Calculated results with some random noise added

Within approximate HSE06, a fluorine interstitial beside a N_O substitution in α-quartz SiO2 (remark: N_O–F_i can rearrange into a lower defect) is found to have a position of the 0/-1 level above the VBM of 4.3 eV.

Within approximate HSE06, the Hf_In-F_i complex in bixbyite In2O3 (remark: Hf_In–F_i can rearrange into a lower defect; F_i can rearrange into a lower defect) is found to have a charge-neutral pair binding energy of 2.38 eV.

Within approximate HSE06, carbon substituting for silicon next to tellurium in place of one silicon atom in diamond cubic Si (space group Fd-3m) is found to have a binding energy evaluated at mid-gap of 0.37 eV.

Within approximate HSE06, the Al_Hf substitutional defect in the first coordination shell of S occupying one O site in monoclinic HfO2 (remark: the host may rearrange around Al_Hf–S_O(+5); Al_Hf–S_O(+5) may not be converged; the host may rearrange around S_O(+6); S_O(+6) may not be converged; a level of Al_Hf–S_O may be missing) is found to have a stabilization energy of the pair in Al_Hf(-1) + S_O(+6) → Al_Hf–S_O(+5) of 3.69 eV.

Ni atom at an interstitial site in charge state 0 in SiC (space group F-43m) (3C) was studied in approximate r2SCAN, where its migration barrier (in all three dimensions) equals 2.74 eV.

Within approximate HSE06, F substituting for O paired with an O vacancy in hexagonal La2O3 is found to have a binding energy (positive if they attract) (F_O(+1) + v_O(0) → F_O–v_O(+1)) of -0.39 eV.

F substituting for O paired with an O vacancy in alpha-Al2O3 was studied in approximate HSE06, where its binding energy (attraction positive) for F_O(-1) + v_O(0) → F_O–v_O(-1) equals 1.59 eV.

Zr(i) carrying total charge +2 in AlN (wurtzite) was studied in approximate HSE06, where its rate-limiting migration barrier (within the (0 0 1) plane) equals 2.37 eV.

Within approximate HSE06, Al on Ga's site next to Li on Ga's site in hexagonal GaN is found to have a binding energy with pair and constituents neutral of -0.15 eV.

A nearest-neighbor pair of titanium replacing a hafnium atom and substitutional lanthanum on the hafnium sublattice in HfZrO4 (space group Pc) (an ordered alloy) was studied in approximate HSE06, where its transition level above valence band (0/-1) equals 0.75 eV.

Within approximate HSE06, Ca replacing an Y atom next to a vacant Y site in cubic Y2O3 (space group Ia-3) (remark: the host may rearrange around Ca_Y–v_Y(0); the host may rearrange around v_Y(+1)) is found to have a binding energy (positive if they attract) (Ca_Y(-1) + v_Y(+1) → Ca_Y–v_Y(0)) of 0.79 eV.

A single Te atom replacing As and Te at a site normally held by As on neighbouring sites in zinc-blende GaAs (space group F-43m) was studied in approximate HSE06, where its binding energy at E_F = the valence band's top equals -0.41 eV.

Within approximate HSE06, Ca at a site normally held by Zr and the Al-on-Zr substitution on neighbouring sites in monoclinic ZrO2 (remark: the host may rearrange around Al_Zr–Ca_Zr(-1)) is found to have a -1/-3 level relative to the VBM of 2.02 eV.